Machine-learning estimates, not calculations

Formula; Symmetry; Case; Method; Remark; Result
4H-SiC; P63mc; Br on Si's site next to Ga on Si's site; surrogate HSE; shallow levels aren't counted; (+/0) level relative to the valence band maximum 1.47 eV
diamond cubic Si; Fd-3m; (Li_{i}–Ru_{Si}) defect complex; ML-HSE; shallow levels aren't counted; (3+/2+) level relative to the valence band maximum 0.06 eV